Values estimated by a neural network for real and hypothetical materials (not simulated directly)

We ran ML-r2SCAN+rVV10 shifted to the HSE06 gap on InHgKI₂ (space group P2₁/m) and found that its refractive index at a wavelength of 589 nm is 2.77.
We ran ML-r2SCAN shifted to the HSE06 gap on Ba5CrSe6 (space group C2/m) and found that its refractive index at a wavelength of 589 nm is 2.34.
When Cr₃H₆IN₃S₂ (space group C2/c) is calculated with ML-r2SCAN+rVV10 shifted to the HSE06 gap, the refractive index at a wavelength of 589 nm is 2.53.
We ran ML-r2SCAN shifted to the HSE06 gap on AgTi₃Y₂CsO₁₀ (space group P2₁/c) and found that its refractive index at a wavelength of 589 nm is 2.08.